# Values estimated by a neural network for possibly hypothetical materials

ML-r2SCAN+rVV10 run on rhombohedral SrSn2As2(0001) on cubic silicon(100) (remark: this method failed a lab check) finished: work of separation = 1.02 J/m²